formula & space group & case & functional & remark & result \\
\hline
KSrCa3H6N5 & P-1 & - & ML-r²SCAN & without LO-TO splitting & top zone-centre optical mode 3443 cm⁻¹ \\
CaBeSi$_2$As$_4$ & I$\bar{4}$, no. 82 & - & ML-HSE06+D3 & - & heat of formation -0.3 eV per atom \\
K$_2$BeAu$_4$S$_4$ & Ibam, no. 72 & - & ML-r²SCAN & without LO-TO splitting & top zone-centre optical mode 493 cm⁻¹ \\
Ta$_6$ReGa & Pm$\bar{3}$, no. 200 & (110) surface plane & ML-r²SCAN & - & electron work function 4.0 eV \\
ScPtSb(110)/GaAs(110) heterointerface, lattice match 3 & - & - & ML-r2SCAN+rVV10 with HSE06 band edges & - & valence band offset (ScPtSb relative to GaAs) 0.8 eV \\
Rh$_2$O$_3$(100)/GaP(110) heterointerface & - & - & ML-r2SCAN+rVV10 with HSE06 band edges & - & valence band offset (Rh$_2$O$_3$ relative to GaP) -0.5 eV \\
interface between YRh$_2$ and Ge(110) & - & - & ML-r2SCAN with HSE06 band edges & this method failed a lab check & φ$_{Bn}$ 0.5 eV \\
Bi$_2$CuAlTe$_5$ & Cmc2$_1$, no. 36 & - & ML-r²SCAN & - & CBM effective mass 0.3 m₀ \\
film of Ti$_3$InN(111) on LaRh(001) & - & - & ML-r2SCAN+rVV10 & this method failed a lab check & separation work 3.1 J m-2 \\
interface of In$_{0.5}$Al$_{0.3125}$Ga$_{0.1875}$As with Ge, coherently strained to (110)-oriented GaSb & - & - & ML-HSE06+SOC & this method failed a lab check & valence band offset (In$_{0.5}$Al$_{0.3125}$Ga$_{0.1875}$As relative to Ge) -0.7 eV \\
HfO$_2$ & I4/mmm, no. 139 & (110) surface plane & ML-r²SCAN & - & ionisation energy 6.8 eV \\
SrAlBi & P-6m2 & - & ML-r²SCAN & - & electrical resistivity at 300 K 67 μΩ·cm \\
BiMnO$_2$ & P2$_1$/m, no. 11 & - & ML-r²SCAN & - & predicted electronic band gap 0.0 eV \\
Al3O2(AsO4)2 & P21/c & - & ML-r2SCAN+U & - & CBM effective mass 14 m₀ \\
Na$_3$LaBi$_2$O$_6$ & P$\bar{1}$, no. 2 & - & ML-HSE06 & - & ε$_∞$ 3.7 \\
MnGa$_2$S$_4$ & Pm, no. 6 & temperature: 300 & ML-r2SCAN+D4 & - & isotopically pure average lattice thermal conductivity at 300 K (r2SCAN, BTE) 11 W/m·K \\